{"compound": "monoclinic MgSiO4(0 0 1)", "space_group": "P2/c", "system": "from the bulk band edges", "method": "ML-DFT-r2SCAN", "ionisation energy [eV]": 7.67}